{"compound": "amorphous Al54W46 oxynitride with 22% N", "method": "ML-r2SCAN+rVV10", "remark": "a learned potential made the glass", "Young's modulus [GPa]": 104}
{"compound": "HgBeBPN₄", "space_group": "I-4, #82", "method": "ML-r2SCAN", "electronic permittivity by r2SCAN": 5.87}
{"compound": "PbHfSe₃", "space_group": "Pnma, #62", "method": "ML-r2SCAN+rVV10", "bulk modulus [GPa]": 33.5}
{"compound": "MoO₂ (molybdenum dioxide)", "space_group": "R3m, #160", "system": "oxygen antisite on the molybdenum site (OMo), in the growth that favours it most", "method": "ML-r2SCAN+rVV10 with HSE06 band edges", "remark": "further charges may be stable", "formation energy with Fermi level in mid gap [eV]": 4.61}
{"compound": "Pt₂O₃F₂", "space_group": "P-1, #2", "method": "ML-r2SCAN", "estimated band gap [eV]": 0.42}
{"compound": "Tb₂Lu₃Zn₁₅", "space_group": "Immm, #71", "method": "ML-r2SCAN", "bulk modulus [GPa]": 85}
{"compound": "Pb (111) bonded to ZrC (110)", "method": "ML-r2SCAN+rVV10", "remark": "this method failed a lab check", "work of separation [J/m²]": 2.29}
{"compound": "Ni7Al", "space_group": "R-3m", "system": "(10-11) surface", "method": "ML-r2SCAN", "surface energy [J/m²]": 2.42}
{"compound": "NaBiS₂ (sodium bismuth sulfide)", "space_group": "Ccc2, #37", "system": "chlorine at the sulfur position (ClS)", "method": "ML-HSE06", "remark": "further charges may be stable", "transition level above valence band (+1/0) [eV]": 1.66}
{"compound": "WNiAu₆", "space_group": "I4/mmm, #139", "method": "ML-r2SCAN", "plasma frequency [eV]": 4.61}
{"compound": "CaCo₂Ir(02-21) surface", "space_group": "R-3m, #166", "method": "ML-r2SCAN", "work function [eV]": 3.47}
{"compound": "K₃Rb₆Sr₆I₂Br₄Cl₁₅", "space_group": "P-1, #2", "method": "ML-HSE06", "estimated band gap [eV]": 5.41}
{"compound": "largely disordered BaTa gate on a-HfO₂", "method": "ML-r2SCAN", "remark": "a learned potential made the glass", "unrelaxed work of separation [J/m²]": 2.83}
{"compound": "Sr₈Be₁₂B₅N₅O₂₀", "space_group": "P-1, #2", "system": "oxygen self-interstitial (Oᵢ)", "method": "ML-r2SCAN with HSE06 band edges", "remark": "further charges may be stable", "transition level above valence band (+1/0) [eV]": 0.47}
{"compound": "amorphous Ge35S16Te43Se6", "method": "ML-r2SCAN with HSE06's shift", "remark": "a learned potential made the glass; this method failed a lab check", "estimated Tauc gap [eV]": 0.69}
{"compound": "MgCaS₂(10-14) surface", "space_group": "R-3m, #166", "system": "from the bulk band edges", "method": "ML-HSE06", "ionization potential [eV]": 5.57}
{"compound": "I4/mmm Li2CN2(101) on P-3m1 Pd3P2S8(0001)", "method": "ML-r2SCAN+rVV10", "remark": "this method failed a lab check", "work of separation [J/m²]": 0.12}
{"compound": "MgBe₂SeS₂", "space_group": "Imm2, #44", "system": "nitrogen at the selenium position (NSe)", "method": "ML-HSE06", "remark": "further charges may be stable", "transition level above valence band (0/-1) [eV]": 0.60}
{"compound": "In0.375Al0.625P/In0.75Ga0.25As on GaAs(001)", "method": "ML-HSE06+SOC", "remark": "this method failed a lab check", "hole barrier from the first layer into the second [eV]": -1.03}
{"compound": "Ca₂BeMg₃P₄(001) surface", "space_group": "P2₁/m, #11", "method": "ML-r2SCAN", "ionization potential [eV]": 3.80}
{"compound": "Al₃O₂F₃(11-1) surface", "space_group": "P-1, #2", "method": "ML-r2SCAN", "surface energy [J/m²]": 0.70}
{"compound": "YbHfSbO₆", "space_group": "P-31c, #163", "method": "ML-r2SCAN", "estimated band gap [eV]": 0.78}
{"compound": "Zn₉Sn₈Pd₃Pt₅(10-11) surface", "space_group": "P6₃/mmc, #194", "method": "an ML model of the study of adsorption in HSE06 (starting from r2SCAN's structures)", "adsorption energy of S by HSE06 [eV]": -0.71}
{"compound": "Li₂TeZrO₆", "space_group": "P2₁/c, #14", "system": "at 300 K", "method": "ML-r2SCAN", "isotopically pure lattice thermal conductivity [W/(m K)]": 5.4}
{"compound": "ZnGa2GeP4", "space_group": "I-4", "system": "temperature: 300", "method": "ML-r2SCAN", "mean lattice thermal conductivity with one isotope of each element at 300 K by the Boltzmann equation in r2SCAN [W/(m K)]": 59}
{"compound": "CuPd(110) on InTaO4(−111) (wolframite structure)", "method": "ML-r2SCAN+rVV10", "remark": "this method failed a lab check", "work of separation [J/m²]": 1.26}
{"compound": "Sr₂CoPdSi₂O₁₀", "space_group": "P2₁/c, #14", "method": "ML-HSE06", "estimated band gap [eV]": 1.45}
{"compound": "tetragonal NbP (001)/rhombohedral AlF₃ (01-12)", "method": "ML-r2SCAN+rVV10 with HSE06 band edges", "remark": "this method failed a lab check", "electron barrier [eV]": 3.32}
{"compound": "HfBON glass (28.8 at.% Hf, 10.1 at.% B, 37.9 at.% O and 23.2 at.% N)", "method": "ML-r2SCAN", "remark": "a learned potential made the glass", "static dielectric constant": 19.0}
{"compound": "BaGa₂Sb₂O₇", "space_group": "R32, #155", "system": "antimony antisite on the gallium site (SbGa), in the growth that favours it most", "method": "ML-r2SCAN with HSE06 band edges", "remark": "further charges may be stable", "formation energy with Fermi level in mid gap [eV]": 1.02}
{"compound": "Bi₃SbTe₆", "space_group": "R-3m, #166", "system": "bromine at the tellurium position (BrTe)", "method": "ML-r2SCAN+rVV10 with HSE06 band edges", "remark": "further charges may be stable", "transition level above valence band (+1/0) [eV]": 0.67}
{"compound": "Ca₃Fe₁₂W₂N₁₆", "space_group": "P-1, #2", "method": "ML-r2SCAN", "mean lattice thermal conductivity with one isotope of each element at 300 K by the Boltzmann equation in r2SCAN [W/(m K)]": 5.5}